Values estimated by a neural network for real and hypothetical materials (not calculations).

When Ba2In3Zn4Ga [Pm] is calculated with ML-DFT (r2SCAN), the optical dielectric constant (imaginary part, 633 nm) is 18.7. We ran ML-DFT (r2SCAN) on GeRh$_2$In$_3$ [Cmmm] and found that its optical dielectric constant (imaginary part, 633 nm) is 15.6. We ran ML-DFT (r2SCAN) on Y$_2$ScRhBi$_3$Ge$_2$ [Amm2] and found that its optical dielectric constant (imaginary part, 633 nm) is 21.6. We ran ML-DFT (r2SCAN) on La$_2$Ni$_4$SnP$_3$ [P4mm] and found that its optical dielectric constant (imaginary part, 633 nm) is 14.6. When MnZnGe [P4mm] is calculated with ML-DFT (r2SCAN), the optical dielectric constant (imaginary part, 633 nm) is 20.9. When La$_9$Ni$_4$Al$_5$ [I4/mmm] is calculated with ML-DFT (r2SCAN), the optical dielectric constant (imaginary part, 633 nm) is 23.2. We ran ML-DFT (r2SCAN) on Sc$_3$NbAl$_8$ [R3m] and found that its optical dielectric constant (imaginary part, 633 nm) is 32.4. When EuRu$_2$Si$_2$ [I4/mmm] is calculated with ML-DFT (r2SCAN), the optical dielectric constant (imaginary part, 633 nm) is 14.4. When SrRh$_4$Zn$_2$Ge$_4$ [I$\bar{4}$2m] is calculated with ML-DFT (r2SCAN), the optical dielectric constant (imaginary part, 633 nm) is 17.6. We ran ML-DFT (r2SCAN) on Sr$_3$Ca$_9$In$_8$Au$_{16}$ [Cmmm] and found that its optical dielectric constant (imaginary part, 633 nm) is 11.5. When VGa$_2$Fe [F$\bar{4}$3m] is calculated with ML-DFT (r2SCAN), the optical dielectric constant (imaginary part, 633 nm) is 21.7. We ran ML-DFT (r2SCAN) on LaV$_2$ [P6$_3$/mmc] and found that its optical dielectric constant (imaginary part, 633 nm) is 28.9. We ran ML-DFT (r2SCAN) on NiPdB [Pmn2$_1$] and found that its optical dielectric constant (imaginary part, 633 nm) is 18.4. We ran ML-DFT (r2SCAN) on LaPd$_8$Zn$_4$ [I4/mmm] and found that its optical dielectric constant (imaginary part, 633 nm) is 18.4. When MgRhZn2 [P4/mmm] is calculated with ML-DFT (r2SCAN), the optical dielectric constant (imaginary part, 633 nm) is 9.3. When Ca$_2$IrAu [P4/mmm] is calculated with ML-DFT (r2SCAN), the optical dielectric constant (imaginary part, 633 nm) is 14.1. When Mg$_3$RhPd [Cmcm] is calculated with ML-DFT (r2SCAN), the optical dielectric constant (imaginary part, 633 nm) is 13.5. We ran ML-DFT (r2SCAN) on Nb$_6$NpIn$_2$ [P$\bar{6}$2m] and found that its optical dielectric constant (imaginary part, 633 nm) is 25.1. When LaPd$_5$CuBi$_2$ [Cm] is calculated with ML-DFT (r2SCAN), the optical dielectric constant (imaginary part, 633 nm) is 20.6. When ScCu$_2$Zn [P$\bar{3}$m1] is calculated with ML-DFT (r2SCAN), the optical dielectric constant (imaginary part, 633 nm) is 10.2. When Tl3PPd6Rh [P-62m] is calculated with ML-DFT (r2SCAN), the optical dielectric constant (imaginary part, 633 nm) is 20.5. When VZn2Cr2Co6Ag [Pmm2] is calculated with ML-DFT (r2SCAN), the optical dielectric constant (imaginary part, 633 nm) is 33.8. We ran ML-r2SCAN+rVV10 on NbBi2Sb [C2/m] and found that its optical dielectric constant (imaginary part, 633 nm) is 26.4. When SrPd4GaSn2 [R-3m] is calculated with ML-DFT (r2SCAN), the optical dielectric constant (imaginary part, 633 nm) is 10.7.